crystal & space group & case & functional & remark & result \\
\hline
F-43m GaP(110) on P42/mnm TiO2(100) & - & - & ML-r²SCAN+rVV10 with HSE06 band edges & - & conduction offset (film less substrate) 1.2 eV \\
Lu2OS2 & Cmc21, No. 36 & - & ML-r2SCAN & - & hole mass (along c) 0.7 m_e \\
MgCo2Se4 & Fd-3m, No. 227 & - & ML-r2SCAN & - & predicted least direct gap slope with log volume -0.1 eV \\
cubic ZnS(110)/orthorhombic Sr2PdO3(001) & - & - & ML-r²SCAN+rVV10 with HSE06 band edges & - & conduction offset (film less substrate) 0.5 eV \\
Sc3Pd8In & R3m, No. 160 & - & ML-r2SCAN & - & elastic constant (C33) 218 GPa \\
Mn10Al2V2CrS20 & F-43m & - & ML-r2SCAN & - & density 3.5 g/cm³ \\
CaHg2Cd2O4(OH)Cl & C2/m, No. 12 & - & ML-r²SCAN+rVV10 & - & Poisson ratio 0.37 \\
Zn0.4375Cd0.5625Se/Hg0.125Zn0.5625Cd0.3125Se heterostructure, pseudomorphic on Zn0.625Cd0.375Se(001) & - & - & ML-HSE06 + spin-orbit coupling & - & predicted first layer's gap 1.7 eV \\
Tl2BaSb4Si4O20 & P-31m, No. 162 & - & ML-rev-vdW-DF2 & - & density 5.4 g/cm³ \\
Y2Pd3Zn & P63/mmc, No. 194 & - & ML-r2SCAN & - & lowest plasma frequency 3.1 eV \\
K2NaTiOF5 & I4mm, No. 107 & - & ML-r2SCAN & - & hole density of states mass 14 m_e \\
Ca9Y3GeIr2Pd25 & R3m, No. 160 & - & ML-r2SCAN & - & sunlight absorbed by an opaque piece 40 % \\
Ga6RhZn5 & C2/m, No. 12 & - & ML-r2SCAN & - & states at the Fermi level 0.28 per eV per atom \\
Ba3Y9P6Pd6Rh8 & P31m & - & ML-r2SCAN & - & interband ε2 (0.5 eV) 40 \\
YF3 & Im-3 & - & ML-r²SCAN shifted to the HSE06 gap & - & onset of direct absorption at 10 per μm 10.2 eV \\
MgBa3 & Pmmn, No. 59 & - & ML-r2SCAN & - & elastic constant (C13) 4 GPa \\
PtGeP & F-43m, No. 216 & - & ML-r2SCAN & - & absorption of a small sphere in water (700 to 1350 nm) 8.3 μm²/μm³ \\
BaGeO2 & P21/c & at 300 K & ML-r²SCAN+rVV10 & - & lattice thermal conductivity in 100 nm grains 1.2 W/(m K) \\
CaPt & Cmcm, No. 63 & - & ML-r2SCAN & - & isochoric specific heat at 298 K 0.20 J/(g K) \\
I41md NbP(001) on Fm-3m MgS(100) & - & - & ML-r²SCAN+rVV10 with HSE06 band edges & this method failed a lab check & hole barrier 3.2 eV \\
Cs5Te3 & I4/m, No. 87 & - & ML-r²SCAN + spin-orbit coupling & - & valence spin splitting coefficient α 0.000 eV Å \\
parkerite-type Rh3Bi2Se2 & - & - & ML-r2SCAN & - & elastic constant (C33) 101 GPa \\
SrMgZn3Ag3Pd4 & C2, No. 5 & - & ML-r2SCAN & - & cohesive energy with spin-orbit coupling 3.1 eV/atom \\
ScVB3 & Cmcm, No. 63 & - & ML-r2SCAN & - & lowest plasmon 21 eV \\